LiVO2(TeO3) [#19] by ML-r²SCAN -> estimated band-gap energy 3.0 eV
Ce3Mn2Cu2Sb4 [#115] by ML-r²SCAN -> estimated band-gap energy 0.0 eV
Ni3GeSi5 [#156] by ML-GGA-PBEsol -> resistivity ρ at 300 K 11 μΩ·cm
NaSrVO4 [#15] by ML-GW (G₀W₀@r2SCAN) -> estimated band-gap energy 6.6 eV
PdGaBa [#216], (331) surface plane by ML-r²SCAN -> surface energy σ 0.4 J m⁻²
HfPtGe [#216], point defect As_Ge by ML-r2SCAN with HSE06 band edges (remark: further charges may be stable) -> (0/-) defect level above the top of the valence band 1.5 eV
Sn(100) on ZnF2(110) (rutile structure) by ML-r2SCAN+rVV10 (remark: this method failed a lab check) -> reversible work per unit area to separate the interface into two free surfaces 0.5 J m⁻²
amorphous Ge23S25Se21Te31 by ML-r2SCAN+rVV10 (remark: a learned potential made the glass) -> E 16 GPa